Estimated by a model fitted to DFT

An extra Cl atom between lattice sites with the Si-on-Ge substitution as its nearest neighbour in diamond-cubic Ge in Fd-3m was studied in ML-HSE06 (remark: shallow levels aren't counted), where its position of the +1/0 level above the VBM equals 0.7 eV.